Estimated by a model fitted to DFT

| Compound | Space group | Case | Method | Remark | E(−1/0) - E_VBM [eV] |
|---|---|---|---|---|---|
| alpha-Al2O3 | #167 | (Ca_Al + Hf_Al) complex | ML-estimated hybrid DFT (HSE06) | shallow levels aren't counted | 7.19 |